Output of a DFT surrogate for known or invented materials (not calculations).

compound  symmetry  system  functional  remark  result
Zn4O(AsO4)2  P21/c  Al on Zn's site, in the growth that favours it most  ML-r2SCAN with HSE06 band edges  further charges may be stable  formation energy with Fermi level in mid gap -0.21 eV
AuAg  Pnma  (010)-oriented surface  ML-r²SCAN  -  work function 4.63 eV
Si3Te2Se2  C2/m  -  ML-r²SCAN  -  plasma frequency 2.88 eV
MoSeS  P-3m1  Se on S's site, in the growth that favours it most  ML-r2SCAN+rVV10 with HSE06 band edges  further charges may be stable  formation energy with Fermi level in mid gap -0.04 eV
Y2Mo4O15  P21/c  (100) surface  ML-RPBE  -  adsorption energy of N by RPBE 2.65 eV
amorphous Sb57Ti20B14P9 oxide  -  -  ML-r²SCAN  a learned potential made the glass  static dielectric constant 14.2
Mn  I-43m  dilute Ga solute  ML-r²SCAN  -  heat of solution from its element -0.76 eV
a-InCaTaLaOx (In:Ca:Ta:La = 43:24:22:11)  -  -  ML-r2SCAN+rVV10  a learned potential made the glass  density 6.40 g/cm³
I4/mcm SrS2(001) on I-42d AgInTe2(110)  -  -  ML-r2SCAN+rVV10  this method failed a lab check  work of separation 0.80 J/m²
AlGa3B12Sb16  Pbcn  Al_B + B_Al antisite pair, charge: 0  ML-r2SCAN+rVV10  -  energy to exchange two nearby atoms 1.62 eV
ThNiAl3  I4mm  -  ML-r²SCAN  -  bulk modulus 109 GPa
C8H14Cl2N2O2Ir  P-1  -  ML-r2SCAN+rVV10  -  mean electron effective mass 17.6 m_e
Hf3V3N  Fd-3m  -  ML-r²SCAN  -  predicted band gap 0.00 eV
aluminum sulfide  R-3m  (0001)-oriented surface  ML-r²SCAN  -  ionization energy 7.21 eV
Hf5NbP6  C2/m  (151)-oriented surface  ML-r²SCAN  -  work function 3.81 eV
CrPaSi2O8  I-4m2  -  ML-r2SCAN, averaged at 300 K, over all directions  -  mean hole mass 3.4 mₑ